Surrogate-model predictions

1. I$\bar{4}$2d magnesium germanium phosphide (101) deposited on I$\bar{4}$2d silver gallium sulfide (101): ML-estimated r2SCAN+rVV10 W$_{sep}$ 1.1 J/m2
2. Pm$\bar{3}$m MgAu(100) deposited on F$\bar{4}$3m gallium nitride (110): ML-estimated r2SCAN+rVV10 (remark: this method failed a lab check: work of separation) W$_{sep}$ 1.7 J/m2